These calculated values have been blurred a little, so none is exact

With approximate DFT-HSE06, we obtain for O-site F adjacent to an O interstitial in ferroelectric orthorhombic HfO2 (remark: the host may rearrange around F_O–O_i(+2)) a binding energy Eb for F_O• + O_i• → (F_O-O_i)•• (energy cost of separating the pair) of 0.13 eV.